Approximate values from a learned model (not simulated directly).

[ML-r2SCAN] rhombohedral V₂RuC (No. 166), V and Ru on each other's sites, charge: 0: energy required to interchange two atoms on nearby lattice sites = 0.89 eV
[ML-r2SCAN] tetragonal K₂V₃O₈ (No. 100), V and O on each other's sites, charge: 0: energy required to interchange two atoms on nearby lattice sites = 7.13 eV
[ML-r2SCAN] AcIr2Zn4 (P42/mnm), Ir and Zn on each other's sites, charge: 0: energy required to interchange two atoms on nearby lattice sites = 0.91 eV
[ML-r2SCAN] Nb21Se8 (I4/m), Nb and Se on each other's sites, charge: 0: energy required to interchange two atoms on nearby lattice sites = 1.78 eV
[ML-r2SCAN] hexagonal Mo₅N₃O₃ (No. 182), Mo and N on each other's sites, charge: 0: energy required to interchange two atoms on nearby lattice sites = 8.12 eV
[ML-r2SCAN] orthorhombic Li₃FeP₂ (No. 72), Fe and Li on each other's sites, charge: 0: energy required to interchange two atoms on nearby lattice sites = 1.23 eV
[ML-r2SCAN] cubic CoGe (No. 198), Co and Ge on each other's sites, charge: 0: energy required to interchange two atoms on nearby lattice sites = 2.77 eV
[ML-r2SCAN] hexagonal Ti₄BeB₇ (No. 187), B and Ti on each other's sites, charge: 0: energy required to interchange two atoms on nearby lattice sites = 9.37 eV
[ML-r2SCAN] tetragonal YIr₄B₄ (No. 86), B and Ir on each other's sites, charge: 0: energy required to interchange two atoms on nearby lattice sites = 3.44 eV
[ML-r2SCAN] YSc5N6 (C2/m), Sc and Y on each other's sites, charge: 0: energy required to interchange two atoms on nearby lattice sites = -0.11 eV
[ML-r2SCAN] cubic La₂MgAl (No. 225), Mg and Al on each other's sites, charge: 0: energy required to interchange two atoms on nearby lattice sites = 0.08 eV
[ML-r2SCAN] rhombohedral Y₆SbO₁₂ (No. 148), Sb and Y on each other's sites, charge: 0: energy required to interchange two atoms on nearby lattice sites = 1.60 eV
[ML-r2SCAN] tetragonal AlSr₉Mg₂ (No. 123), Al and Mg on each other's sites, charge: 0: energy required to interchange two atoms on nearby lattice sites = -0.02 eV
[ML-r2SCAN] cubic AlN (No. 225), Al and N on each other's sites, charge: 0: energy required to interchange two atoms on nearby lattice sites = 14.46 eV
[ML-r2SCAN] tetragonal GdBi₂O₄I (No. 123), Bi and Gd on each other's sites, charge: 0: energy required to interchange two atoms on nearby lattice sites = 0.98 eV
[ML-r2SCAN] cubic YCo₂Al₂₀ (No. 227), Al and Y on each other's sites, charge: 0: energy required to interchange two atoms on nearby lattice sites = 1.51 eV
[ML-r2SCAN] tetragonal K₂HgSnS₄ (No. 121), K and Hg on each other's sites, charge: 0: energy required to interchange two atoms on nearby lattice sites = 1.83 eV
[ML-r2SCAN+U] rhombohedral Zr₃₂O₉N₂₇ (No. 166), Zr and N on each other's sites, charge: 0: energy required to interchange two atoms on nearby lattice sites = 6.12 eV
[ML-r2SCAN] Sc4ReNa5 (P4/mmm), Sc and Re on each other's sites, charge: 0: energy required to interchange two atoms on nearby lattice sites = 1.04 eV
[ML-r2SCAN] triclinic Li₆Hf₆HF₁₈ (No. 1), Li and Hf on each other's sites, charge: 0: energy required to interchange two atoms on nearby lattice sites = 2.53 eV
[ML-r2SCAN+U] triclinic CrSnWO₇ (No. 2), W and Sn on each other's sites, charge: 0: energy required to interchange two atoms on nearby lattice sites = 0.77 eV
[ML-r2SCAN] tetragonal MgCdZr₂P₄ (No. 82), Cd and Mg on each other's sites, charge: 0: energy required to interchange two atoms on nearby lattice sites = -0.15 eV
[ML-r2SCAN] tetragonal ZrGaAlGe (No. 119), Ga and Ge on each other's sites, charge: 0: energy required to interchange two atoms on nearby lattice sites = 0.18 eV
[ML-r2SCAN] Cu2In2O5 (P2/c), In and Cu on each other's sites, charge: 0: energy required to interchange two atoms on nearby lattice sites = 0.96 eV